Machine-learning estimates, not calculations

{"formula": "InGaZnO4", "sg": "P2/m, no. 10", "case": "complex of Cd replacing Zn and an In vacancy defect, an ordered alloy", "xc": "estimated HSE06 hybrid DFT", "binding energy (positive if they attract) (Cd_Zn(0) + v_In(-3) → Cd_Zn–v_In(-3)) [eV]": 0.02}